Estimates for ideal, clean interfaces

Within ML-r2SCAN+rVV10, a film of tetragonal PdHg(110) on cubic AlP(110) (remark: this method failed a lab check: work of separation) is found to have a work of separation of 1.28 J m-2.
P63/mmc Ti(10-11) on P42/mnm V8N(110) was studied in ML-r2SCAN+rVV10, where its work of separation equals 4.57 J m-2.
Fdd2 Y3Ge5(010) on I4/mmm TiAl3(001) was studied in ML-r2SCAN+rVV10, where its work of separation equals 2.54 J m-2.
Within ML-r2SCAN+rVV10, a film of fcc Cu(100) on hexagonal MgTe(11-20) (remark: this method failed a lab check: work of separation) is found to have a work of separation of 1.09 J m-2.